Task: estimate the ML-r2SCAN and r2SCAN+rVV10 result for Rb₂AgAsS₄ in P1̄, No. 2.
Answer: static relative permittivity 7.7

Q: What does ML-r2SCAN give for Bi₆UO₁₂ in R3̄, No. 148?
A: The static relative permittivity is 30.4.

Q: What does ML-r2SCAN+U, with HSE06's ε∞ give for Ca₂V₂O₇ in C2/m, No. 12?
A: The static relative permittivity is 9.9.

Task: estimate the ML-r2SCANh result for NaCa₂YO₄ in I4̄2m, No. 121.
Answer: static relative permittivity 13.0

Task: estimate the ML-r2SCAN result for BaNdZn₃GaO₇ in P2₁/m, No. 11.
Answer: static relative permittivity 15.7

Q: What does ML-r2SCAN give for MgBi2O4 in I41?
A: The static relative permittivity is 25.7.

Q: What does ML-r2SCAN and HSE06 give for LaAu₂(SO₄)₄ in C2/m, No. 12?
A: The static relative permittivity is 7.0.

Q: What does ML-r2SCAN and r2SCAN+rVV10 give for AgMgAlF6 in P-31c?
A: The static relative permittivity is 5.34.

Q: What does ML-r2SCAN+U, with HSE06's ε∞ give for Cu(NO₃)₂ in Cm, No. 8?
A: The static relative permittivity is 4.73.

Q: What does ML-r2SCAN give for AcInS3 in Pnma?
A: The static relative permittivity is 21.3.

Q: What does ML-r2SCAN and HSE06 give for CuCdV₂O₇ in C2, No. 5?
A: The static relative permittivity is 10.6.

Task: estimate the ML-r2SCAN and r2SCAN+rVV10 result for In₅P₃Te₃ in P222₁, No. 17.
Answer: static relative permittivity 13.7

Q: What does ML-r2SCAN+D4 give for AlGeSe₃ in P3̄1m, No. 162?
A: The static relative permittivity is 11.4.

Task: estimate the ML-HSE06 result for Na₅Ag₃Ti₄O₁₂ in C2/m, No. 12.
Answer: static relative permittivity 21.4

Q: What does ML-r2SCAN give for Ho3CuO6 in P-1?
A: The static relative permittivity is 15.9.

Task: estimate the ML-r2SCAN result for Cd₂ZnSe₂S in Cmc2₁, No. 36.
Answer: static relative permittivity 9.6